Surrogate-model predictions for possibly hypothetical materials:

SrNdAlGeO6 [R3]
functional: ML-DD-r²SCANH with spin-orbit coupling
remark: 4f levels left out
excess of the least direct gap over the band gap by DD-r2SCANH: 0.052 eV

CdIn4As4S [R3m], fluorine substituting for sulfur (F_S)
functional: ML-HSE
remark: further charges may be stable
transition level below conduction band (+1/0): 0.00 eV

La8Pt2Sn [Cmmm]
functional: ML-r²SCAN
states at Fermi level: 0.93 per eV per atom

Be4SiAg8Sn3Te16 [P2_1/c]
functional: ML-r²SCANh
volume: 29.8 Å³/atom

Ba4CeMn3O12 [R-3m]
functional: ML-r²SCAN+U
isochoric specific heat at 298 K: 0.382 J/(g K)

Al7Se10 [R32]
functional: ML-HSE
birefringence: 0.026

Mn6Se15S4O40 [C2/c]
functional: ML-r²SCAN+U
largest spin moment within a sphere: 4.11 μB

Tl2NaCrCl6 [Fm-3m]
functional: ML-r²SCAN+U+rVV10 shifted to the HSE06 gap
onset of direct absorption at 1 per μm: 3.95 eV

Ra3Mo2O6P2 [R-3m]
functional: ML-HSE
predicted least direct gap with spin-orbit coupling: 1.82 eV

Ti5Ru6Al [Immm]
functional: ML-r²SCAN
isochoric specific heat at 298 K: 0.311 J/(g K)

YTi12Cu9Ni2Pd6 [P-6m2]
functional: ML-r²SCAN
interband ε2 (5 eV): 8.8

KIn4BiTeI6 [P2/c]
functional: ML-HSE
predicted band gap with spin-orbit coupling: 1.16 eV

CoRu6Au [P4/mmm]
functional: ML-r²SCAN
spin polarisation of current: 0 %

La4CoAu [P2_1/m]
functional: ML-r²SCAN
resistivity times mean free path: 23.3 ×10⁻¹⁶ Ω m²

AgLa3P2Se2 [P-4m2]
functional: ML-r²SCAN+rVV10 and r²SCAN
highest polar longitudinal frequency: 300 cm-1

Mn4RhPd3 [P4/mmm]
functional: ML-r²SCAN
permittivity at 633 nm (ε1): -0.7

molybdenum diselenide (MoSe2) [P6_3/mmc], arsenic substituting for selenium (As_Se)
functional: ML-r²SCAN+rVV10 with HSE06 band edges
remark: further charges may be stable
transition level below conduction band (0/-1): 1.29 eV

Sr2Ru3In [R-3m]
functional: ML-r²SCAN
density: 7.86 g/cm³

Sr2TiRuO6 [I4/m]
functional: ML-r²SCAN
states at Fermi level: 0.206 per eV per atom

Zn2InGa6 [P4/mmm]
functional: ML-r²SCAN
lowest plasma frequency: 7.99 eV

Sr8MgIr2Pt2 [I41/amd]
functional: ML-r²SCAN
resistivity times mean free path along worst axis: 68 ×10⁻¹⁶ Ω m²

Sn3MnO8 [P6_3mc]
functional: ML-HSE
largest atomic moment: 2.64 μB

Hf3AgSc2Al3 [P-62m]
functional: ML-r²SCAN
interband ε2 (0.5 eV): 47

Sr2MgSnSb6 [R-3]
functional: ML-r²SCAN
vibrational free energy (600 K): -237 meV/atom